Surrogate-model predictions

Within ML-r²SCAN+rVV10, P-421c Pd4S(001) on Pm-3m Cu3Au(110) is found to have an interface separation energy of 3.57 J/m2.